Surrogate-model predictions (not calculations).

Ta4In4GaSnGe in Pm
functional: ML-PBEsol
shear elastic modulus: 58 GPa